* La7Zr8BiO28 in P-1: ML-HSE06 ε_inf 4.4
* TlCe5S8 in Cm: ML-r2SCAN and HSE06 ε_inf 6.3
* Th2N2Se in P-3m1: ML-HSE06 ε_inf 7.2
* sodium hexafluoroarsenate (NaAsF6) in R-3: ML-HSE06 ε_inf 1.9
* boron thiophosphate (BPS4) in I-4: ML-r2SCAN and r2SCAN+rVV10 ε_inf 5.6
* WMnCa2O6 in P-1: ML-HSE06 ε_inf 4.4
* LiZn2ReN4 in Pmn21: ML-r2SCAN ε_inf 6.1
* MoO5As in P63/mcm: ML-r2SCAN+U+rVV10 and HSE06 ε_inf 4.0
* zinc metasilicate (ZnSiO3) in C2/c: ML-r2SCAN high-frequency dielectric constant ε_∞ (r2SCAN) 3.0
* Cs2P2Se6 in P3: ML-r2SCAN and r2SCAN+rVV10 ε_inf 4.8
* LiAsPb2S4 in P21: ML-r2SCAN high-frequency dielectric constant ε_∞ (r2SCAN) 8.0
* palladium sulfate (PdSO4) in C2/c: ML-HSE06 ε_inf 3.3
* GaLi2BO4 in I-4: ML-HSE06 ε_inf 2.9
* AlFeCdCaO5 in C222: ML-r2SCAN+U and HSE06 ε_inf 3.9
* Sr2InAlO5 in I4/mmm: ML-HSE06 ε_inf 3.4
* BaAg2S2 in I41/amd: ML-r2SCAN and r2SCAN+rVV10 ε_inf 5.5
* La24Sc7BiN32 in Cmm2: ML-r2SCAN high-frequency dielectric constant ε_∞ (r2SCAN) 9
* AlLa2Se5 in Cm: ML-r2SCAN high-frequency dielectric constant ε_∞ (r2SCAN) 8
* aluminate sodalite Al6Ca4O12Te: ML-r2SCAN ε_inf 2.9
* LiHSeO4 in P21/c: ML-r2SCAN ε_inf 2.5
* CaCrF5 in C2/c: ML-HSE06 ε_inf 2.1
* Nb2TiCoO8 in C2: ML-HSE06, on the structure from r2SCAN+U ε_inf 5.4
* ZrSr4O6 in R-3c: ML-r2SCAN high-frequency dielectric constant ε_∞ (r2SCAN) 3.8
* AgHoSe2 in P63/mmc: ML-HSE06 ε_inf 6.6